Estimates, from a fitted model

# ML-estimated thermal conductivity κ [W/(m K)]; ML-estimated highest phonon frequency [cm-1]; ML-estimated average volume per atom [Å³ per atom]; ML-estimated shear modulus [GPa]; ML-estimated formation enthalpy [eV/at.]
NbNiSb (No. 216): 9, 240, 17.8, 59, -0.35
Ba₁.₉₅La₀.₀₀₁F₁.₀₅: 9, 160, 38, 8.5, -2.2
TbMnSb: 2.9, 200, 23, 40.3, -0.77
In₀.₉Yb₀.₁BO₃: 10, 1300, 10.6, 66, -2.4
Ba₀.₅₈Gd₀.₄₂B₆: 22, 1100, 10.3, 139, -0.44
FeGaS₇Y₃: 1.5, 410, 20, 31.1, -1.8
Ho₁.₉₉Ni₀.₀₁O₃: 8, 600, 14.8, 67, -3.9
In₂O₄Zn: 12, 620, 12.6, 62, -1.9
As₃O₁₀Pr₂Rb₅: 1.0, 770, 19.2, 19.6, -2.3
SrCo10As6: 1.9, 320, 13.7, 67, -0.34
CeCo4As12: 5.4, 320, 17.0, 83, -0.44
K2RuO3: 2.4, 690, 16.5, 20.6, -1.5
Ba2Ga2O5: 2.7, 760, 16.1, 39.5, -2.7
CaF₃₆KPr₃Zr₆: 1.7, 660, 15.8, 23.2, -4.1
Br₂O₂Sr₃: 2.0, 380, 23, 25.2, -2.9
SeTe₂Tl₂: 0.47, 180, 32, 9.7, -0.20
Cs3NaY2W2O11: 1.2, 890, 17.0, 32.2, -2.7
TlYTe2: 1.0, 150, 34, 19.7, -1.2
Ba0.75Sr0.25F2: 3.1, 310, 18.8, 27.1, -4.2
Li2NiH20S2O18: 1.3, 3500, 8.9, 14.2, -1.3
Ag₀.₉₉Au₀.₀₁: 420, 170, 17.1, 30.4, 0.00
AgBiF₆Rb₂: 0.66, 460, 19.3, 14.0, -2.4
Y3Ta6Al5O27: 2.4, 910, 11.2, 89, -3.4
BiCsTe₂: 0.57, 120, 40, 14.4, -0.63